crystal & symmetry & method & imaginary part of the interband dielectric function at 0.75 eV \\
\hline
SrLaBi & P4/nmm & ML-r2SCAN+rVV10 & 12.1 \\
MoNb4Al & C2/m & ML-DFT (r2SCAN) & 73 \\
Mg2Ir2Zn & Immm & ML-DFT (r2SCAN) & 25.2 \\
BaYNiTe3 & Cmcm & ML-r2SCAN+rVV10 & 4.17 \\
Zr8Rh3Ag & P4/mmm & ML-DFT (r2SCAN) & 50.8 \\
Ca3Al4In15Au2 & I-4 & ML-DFT (r2SCAN) & 97 \\
Ba8NiAg2 & C2/m & ML-DFT (r2SCAN) & 35.3 \\
Ba6Y2RhPt & Fm-3m & ML-DFT (r2SCAN) & 30.7 \\
Hf3Mg6InGa3Pd3 & Cm & ML-DFT (r2SCAN) & 39.6 \\
Co20Ga3B6 & Fm-3m & ML-DFT (r2SCAN) & 60 \\
Sr2Al7Sn & P-4m2 & ML-DFT (r2SCAN) & 22.1 \\
Rh6Mg2BAs & R-3 & ML-DFT (r2SCAN) & 38.8 \\
Zr2RuGaC & P4/mmm & ML-DFT (r2SCAN) & 24.7 \\
Zr3Ag3Ga2Al & Amm2 & ML-DFT (r2SCAN) & 39.2 \\
MoZn & I4/mmm & ML-DFT (r2SCAN) & 27.9 \\
NdAlGe2 & I4/mmm & ML-DFT (r2SCAN) & 29.9 \\
La3Ni2Fe7 & R-3m & ML-DFT (r2SCAN) & 58 \\
SrCa4InAl5 & P-6m2 & ML-DFT (r2SCAN) & 41.1 \\
SrCaScUBi4 & P2/m & ML-r2SCAN+rVV10 & 11.4 \\
Y4Zn3Bi & R-3m & ML-DFT (r2SCAN) & 19.7 \\
Ni26Zn8N9 & Amm2 & ML-DFT (r2SCAN) & 45.3 \\
GeCo6Al & P4/mmm & ML-DFT (r2SCAN) & 25.3 \\
Ba2Rh4GaGe3 & P-4m2 & ML-DFT (r2SCAN) & 47.8 \\
MgMo4Sb2 & P42/mnm & ML-DFT (r2SCAN) & 32.0 \\